Calculated results with some random noise added

cubic BN, 0 state of mobile interstitial Ge
functional: approximate r2SCAN
activation energy for migration (in all three dimensions): 6.09 eV

tetragonal SrTiO3, vacancy on the Ti sublattice adjacent to H at an interstitial site
functional: approximate HSE06
remark: sensitive to the host's soft mode; the perfect host can distort, which the reference lacks; the host may rearrange around v_Ti–H_i(+1); the host may rearrange around v_Ti(0); v_Ti can rearrange into a lower defect
equilibrium binding energy at the host's own trapped hole's level: 1.62 eV

monoclinic HfO2 (space group P21/c), nearest-neighbor pair of Sn in place of one Hf atom and a Nb atom occupying a Hf site
functional: approximate HSE06
binding energy (positive if they attract) (Nb_Hf(0) + Sn_Hf(0) → Nb_Hf–Sn_Hf(0)): -0.14 eV

zinc-blende GaSb (space group F-43m), Ga in place of one Sb atom paired with a Te atom occupying a Sb site
functional: approximate HSE06
remark: Ga_Sb(0) may not be converged
binding energy for E_F pinned at the valence band's top: 0.18 eV

GeO2 (space group P42/mnm), interstitial fluorine diffusion, rutile, charge +1
functional: approximate r2SCAN
kinetic barrier to long-range diffusion (along [1 -1 0]): 1.7 eV

germanium, Ga atom occupying a Ge site paired with Ga at a Ge site
functional: approximate HSE06
remark: Ga_Ge–Ga_Ge(0) may not be converged
binding energy for Ga_Ge(-1) + Ga_Ge(-1) + 2 h⁺ → Ga_Ge–Ga_Ge(0): -0.49 eV

β-Ga2O3 (space group C2/m), complex of Fe substituting for Ga and Zn at a Ga site
functional: approximate HSE06
binding energy (positive if they attract) (Fe_Ga(0) + Zn_Ga(0) → Fe_Ga–Zn_Ga(0)): 0.85 eV

YF3 (space group Pnma), diffusing Sn interstitials in charge state 0, orthorhombic
functional: approximate HSE06
rate-limiting migration barrier (along [0 1 0]): 0.4 eV

Hf0.5Zr0.5O2 in hafnia's polar orthorhombic form, with Hf and Zr in alternate (001) planes, Ta in place of one Hf atom beside a C atom occupying an O site
functional: approximate HSE06
charge-neutral pair binding energy: 2.21 eV

bixbyite Y2O3, B in interstitial configuration in the +3 charge state
functional: approximate HSE06
migration barrier (in all three dimensions): 2.25 eV

zinc-blende GaP (space group F-43m), Si_Ga-Si_Ga complex
functional: approximate HSE06
depth of the +2/+1 level below the CBM: 1.06 eV

diamond (C), O occupying one C site paired with the Mg_C substitutional defect at nearest-neighbour distance
functional: approximate HSE06
binding energy for E_F pinned at mid-gap: 5.61 eV